Calculated results with some random noise added

Within approximate HSE06, In on Hf's site next to a vacancy of O in monoclinic HfO2 is found to have a (-1/-2) level measured from the valence band maximum of 5 eV.

Within approximate HSE06, a nearest-neighbor pair of P replacing a Te atom and a Cl atom occupying a Te site in zinc-blende CdTe (remark: the host may rearrange around Cl_Te–P_Te(+2)) is found to have a +2/0 thermodynamic level (from VBM) of -0.44 eV.